TbNdSc12Co6Cu (space group Pm) by ML-r2SCAN => solar absorptance αs (opaque) 44.2 %